Estimates, from a fitted model

Table. ML-estimated static dielectric constant.
Bi0.9Y0.1VO4, 34
CsInTa2O7, 32
YbY2BrO4, 14
Ba2Ca0.92Sr0.08WO6, 23
Rb3AsS3, 7.4
Pb0.7Hg0.3O, 17
RbGa2CSO4, 6.8
Ca10Y2TiB6O24, 11
EuGaSe3, 13
Ba2DyTa0.95C0.05Ho0.018N6.04, 22
Ba2GeRuO6, 19
Ba2DyNbCe0.0175La0.0005O6.04, 41
TaS0.02N0.98O, 26
MnGeW3O12, 13
Sr2HgMoO6, 23
Ca4InB3O10, 10